Machine-learning estimates, not calculations

estimated r2SCAN+rVV10 run on bcc vanadium(110)/zinc-blende beryllium telluride (110) (remark: this method failed a lab check: work of separation) finished: ideal work of separation = 1.94 J/m2
estimated r2SCAN+rVV10 run on cubic Ta3Al2C(110)/hexagonal tungsten carbide (11-20) finished: ideal work of separation = 4.62 J/m2